A fitted model's guesses for possibly hypothetical materials.

Cs3MgCd2Br9 in P-3m1 by ML-r2SCAN+rVV10 -> E$_{form}$ -1.62 eV per atom